Properties predicted by machine learning for possibly hypothetical materials (not calculations).

With ML-r²SCAN, we obtain for the (001) surface of Co4Cd8Te3Se9 (Pm) a surface energy of 0.36 J m⁻².
Calculations on a-SiBON (22 at.% Si, 19.5 at.% B, 29.3 at.% O and 29.3 at.% N) with ML-r2SCAN+rVV10 (remark: a learned potential made the glass) yield a formation energy per atom of -1.79 eV per atom.
Calculations on Nb(110) on MoO3(100) (molybdite structure) with ML-r2SCAN+rVV10 with HSE06 band edges yield an n-type SBH of 0.34 eV.
Calculations on HfUO₄ (P4/mmm) with ML-r²SCAN yield a shear modulus G of 97 GPa.
With ML-r²SCAN, we obtain for CaSm₂Se₄O₁₃ (P6₃) an electronic dielectric permittivity ε_el (r2SCAN meta-GGA) of 3.31.
With ML-r²SCAN, we obtain for Rb₆TlPb₅Br₁₈ (P1̄) an electronic dielectric permittivity ε_el (r2SCAN meta-GGA) of 4.22.
Calculations on La₂Zr₇Nb₂Ni₃C₂ (I4mm) with ML-r²SCAN yield a bare plasma frequency ω_pl of 2.67 eV.
Calculations on Na₂AgSn₃As₉ (C2/m) with ML-r²SCAN yield a ΔE_f of -0.17 eV per atom.
Calculations on Ba₂SiO₄ (I4/mmm) with ML-r2SCAN0 yield a static dielectric constant ε_0 of 17.1.
Calculations on YInAl (P4/nmm) with ML-r2SCAN+rVV10 yield an incompressibility of 68 GPa.
With ML-r2SCAN+rVV10 with HSE06 band edges, we obtain for Fm-3m NaH(100) on I41/amd Mg2NF(001) an E_v(NaH) - E_v(Mg₂NF) of -1.06 eV.
Calculations on C₁₂H₁₈Au₂CuN₆ (P2₁) with ML-r2SCAN+rVV10 yield a CBM effective mass of 18.6 m₀.
Calculations on Sr₂Ac₃NpN₆ (P1̄) with ML-HSE06 yield a predicted bandgap energy of 1.39 eV.
With ML-HSE06 with spin–orbit coupling, we obtain for Ge0.875Sn0.125/GaAs0.875P0.125 on GaAs(001) (remark: this method failed a lab check) an E_v(Ge₀.₈₇₅Sn₀.₁₂₅) - E_v(GaAs₀.₈₇₅P₀.₁₂₅) of 0.86 eV.
With ML-r²SCAN, we obtain for the (112) face of Nb₂Pd (Pnma) a vacuum work function of 4.41 eV.
With ML-HSE06, we obtain for K2Li2AsPH2 (P1) a predicted bandgap energy of 2.16 eV.